Approximate values from a learned model for real and hypothetical materials

Crystal	Method	Remark	Result
AlAs0.375P0.625/Al0.125Ga0.875As0.8125P0.1875 heterostructure, coherently strained to (001)-oriented In0.4375Al0.5625As0.4375P0.5625	ML-HSE06 + SOC	this method failed a lab check	valence band offset of AlAs0.375P0.625 with respect to Al0.125Ga0.875As0.8125P0.1875 -0.63 eV
InP/GaAs0.25Sb0.75 heterostructure, coherently strained to (110)-oriented GaAs	ML-HSE06 + SOC	this method failed a lab check	valence band offset of InP with respect to GaAs0.25Sb0.75 -1.14 eV
Si0.8125Ge0.1875/Si0.3125Ge0.6875 heterostructure, coherently strained to (001)-oriented Si0.4375Ge0.5625	ML-HSE06 + SOC	this method failed a lab check	valence band offset of Si0.8125Ge0.1875 with respect to Si0.3125Ge0.6875 -0.33 eV
In0.5625Al0.4375As0.9375P0.0625/Ge heterostructure, coherently strained to (001)-oriented InP	ML-HSE06 + SOC	this method failed a lab check	valence band offset of In0.5625Al0.4375As0.9375P0.0625 with respect to Ge -0.90 eV
InAs/In0.0625Al0.5Ga0.4375Sb on GaSb(001)	ML-HSE06 + SOC	this method failed a lab check	valence band offset of InAs with respect to In0.0625Al0.5Ga0.4375Sb -0.42 eV
In0.5625Al0.4375As/In0.1875Al0.8125As0.125Sb0.875 heterostructure, coherently strained to (110)-oriented GaSb	ML-HSE06 + SOC	this method failed a lab check	valence band offset of In0.5625Al0.4375As with respect to In0.1875Al0.8125As0.125Sb0.875 -0.40 eV
In0.5Al0.5Sb/In0.8125Al0.1875Sb heterostructure, coherently strained to (001)-oriented In0.875Al0.125Sb	ML-HSE06 + SOC	this method failed a lab check	valence band offset of In0.5Al0.5Sb with respect to In0.8125Al0.1875Sb -0.06 eV
Ge/In0.4375Ga0.5625As0.125P0.875 heterostructure, coherently strained to (110)-oriented In0.1875Al0.1875Ga0.625As	ML-HSE06 + SOC	this method failed a lab check	valence band offset of Ge with respect to In0.4375Ga0.5625As0.125P0.875 0.94 eV
Al0.625Ga0.375As/AlAs0.9375P0.0625 heterostructure, coherently strained to (001)-oriented In0.5Ga0.5As	ML-HSE06 + SOC	this method failed a lab check	valence band offset of Al0.625Ga0.375As with respect to AlAs0.9375P0.0625 0.23 eV
In0.125Ga0.875Sb/AlSb heterostructure, coherently strained to (001)-oriented AlSb	ML-HSE06 + SOC	this method failed a lab check	valence band offset of In0.125Ga0.875Sb with respect to AlSb 0.49 eV
Si0.59375Ga0.28125Sn0.125/Al0.3125Ga0.6875As0.4375P0.5625 heterostructure, coherently strained to (001)-oriented Si	ML-HSE06 + SOC	this method failed a lab check	valence band offset of Si0.59375Ga0.28125Sn0.125 with respect to Al0.3125Ga0.6875As0.4375P0.5625 0.68 eV
InAs0.1875P0.8125/In0.6875Ga0.3125P heterostructure, coherently strained to (001)-oriented In0.5Al0.5As0.625Sb0.375	ML-HSE06 + SOC	this method failed a lab check	valence band offset of InAs0.1875P0.8125 with respect to In0.6875Ga0.3125P -0.09 eV
GaSb/Cd0.125Mg0.875S0.9375Se0.0625 heterostructure, coherently strained to (001)-oriented In0.475Al0.525As	ML-HSE06 + SOC	this method failed a lab check	valence band offset of GaSb with respect to Cd0.125Mg0.875S0.9375Se0.0625 2.54 eV
In0.625Al0.375Sb/In0.9375Al0.0625As heterostructure, coherently strained to (001)-oriented GaSb	ML-HSE06 + SOC	this method failed a lab check	valence band offset of In0.625Al0.375Sb with respect to In0.9375Al0.0625As 0.66 eV
In0.125Ga0.875Sb/InAs on GaSb(110)	ML-HSE06 + SOC	this method failed a lab check	valence band offset of In0.125Ga0.875Sb with respect to InAs 0.66 eV
Al0.5625Ga0.4375Sb/AlSb heterostructure, coherently strained to (110)-oriented AlSb	ML-HSE06 + SOC	this method failed a lab check	valence band offset of Al0.5625Ga0.4375Sb with respect to AlSb 0.22 eV